Values estimated by a neural network for known or invented materials

Q: What does ML-r²SCAN give for a neutral Mg vacancy defect in Mg2VIr2Pt (P2/m) (Mg-rich)?
A: The energy of formation is 2.39 eV.

Q: What does ML-r2SCAN+U give for Ta2Fe7O14 (I4_122) (at 300 K)?
A: The monoisotopic lattice thermal conductivity is 4.8 W m⁻¹ K⁻¹.

Q: What does ML-r2SCAN+U give for VAs2O6 (P1)?
A: The heat of formation is -1.71 eV atom⁻¹.

Q: What does ML-HSE give for UN2 (Fm-3m)?
A: The predicted energy gap is 1.41 eV.

Task: estimate the ML-r2SCAN+rVV10 result for a film of HgIn(11-20) on V2AlC(0001) (remark: this method failed a lab check).
Answer: ideal work of separation (W_sep) 3.08 J m⁻²

Task: estimate the ML-r²SCAN result for the crystalline Zr3AlN4/amorphous SiO2 interface (remark: a learned potential made the glass).
Answer: unrelaxed Wad 1.34 J m⁻²

Task: estimate the ML model of a dielectric-dependent hybrid with spin–orbit coupling result for KNbxSb1−xO3 (x = 0.5)/NaSbO3 grown on KSbO3(001) (remark: this method failed a lab check).
Answer: barrier height for electrons going from KNb0.5Sb0.5O3 to NaSbO3 -1.79 eV

Q: What does ML-r²SCAN give for Ga and Si on each other's sites in NbGaSi (P4/nmm) (charge: 0)?
A: The E_f (close antisite pair) is 0.28 eV.